MnSbSe2I (C2/m) / ML-r2SCAN+rVV10 / atomisation energy per atom including spin-orbit effects: 3.12 eV atom⁻¹
Sc2Ir5CoB2 (P4/mbm) / ML-DFT-r2SCAN / atomisation energy per atom including spin-orbit effects: 6.40 eV atom⁻¹
CsCuSeTe₃ (P2₁2₁2₁) / ML-r2SCAN+rVV10 / atomisation energy per atom including spin-orbit effects: 2.87 eV atom⁻¹
AlNi₉Sn₂ (P4/mmm) / ML-DFT-r2SCAN / atomisation energy per atom including spin-orbit effects: 4.45 eV atom⁻¹
Ba₂BiPd₂ (Immm) / ML-r2SCAN+rVV10 / atomisation energy per atom including spin-orbit effects: 3.87 eV atom⁻¹
MgNiGe2Au2 (R3m) / ML-DFT-r2SCAN / atomisation energy per atom including spin-orbit effects: 3.67 eV atom⁻¹
Rb3LaAc2Te6 (C2/m) / ML-r2SCAN+rVV10 / atomisation energy per atom including spin-orbit effects: 4.02 eV atom⁻¹
Sr3MgTa3Zn11Ga (Pmc21) / ML-DFT-r2SCAN / atomisation energy per atom including spin-orbit effects: 2.71 eV atom⁻¹
Ni₉PPa₂ (P6̄m2) / ML-r2SCAN+rVV10 / atomisation energy per atom including spin-orbit effects: 5.33 eV atom⁻¹
Be₂N₄O₄P₂Zn₃ (P1) / ML-DFT-r2SCAN / atomisation energy per atom including spin-orbit effects: 4.82 eV atom⁻¹
CuNa₆Sn₂ (C2/m) / ML-DFT-r2SCAN / atomisation energy per atom including spin-orbit effects: 1.94 eV atom⁻¹
Ga₄In₂RhSr₆ (P3) / ML-r2SCAN+rVV10 / atomisation energy per atom including spin-orbit effects: 3.14 eV atom⁻¹
InPd₄Zr₅ (P4/mmm) / ML-DFT-r2SCAN / atomisation energy per atom including spin-orbit effects: 5.22 eV atom⁻¹
AsMgTe (P4/nmm) / ML-DFT-r2SCAN / atomisation energy per atom including spin-orbit effects: 2.67 eV atom⁻¹
SrBiO3 (P21/c) / ML-DFT-r2SCAN / atomisation energy per atom including spin-orbit effects: 4.32 eV atom⁻¹
ordered Sr₀.₅Ca₀.₅PtAu₂ (Amm2) / ML-DFT-r2SCAN / atomisation energy per atom including spin-orbit effects: 4.16 eV atom⁻¹
IrO₆Ra₃Y (R3̄c) / ML-DFT-r2SCAN / atomisation energy per atom including spin-orbit effects: 5.49 eV atom⁻¹
Pd2RhZn8 (Cmmm) / ML-DFT-r2SCAN / atomisation energy per atom including spin-orbit effects: 2.63 eV atom⁻¹
Co₅Ga₄Mn (R3̄m) / ML-DFT-r2SCAN / atomisation energy per atom including spin-orbit effects: 3.95 eV atom⁻¹
Al₂Fe₂Sb₂TiW (Pm) / ML-DFT-r2SCAN / atomisation energy per atom including spin-orbit effects: 4.24 eV atom⁻¹
Na2PdSeO6 (P-31c) / ML-DFT-r2SCAN / atomisation energy per atom including spin-orbit effects: 3.67 eV atom⁻¹
TeZnZr (P4/nmm) / ML-DFT-r2SCAN / atomisation energy per atom including spin-orbit effects: 3.62 eV atom⁻¹
Ca20ScBi3O4 (C2/c) / ML-DFT-r2SCAN / atomisation energy per atom including spin-orbit effects: 3.33 eV atom⁻¹
Br₃Li₂Tl (Immm) / ML-r2SCAN+rVV10 / atomisation energy per atom including spin-orbit effects: 2.91 eV atom⁻¹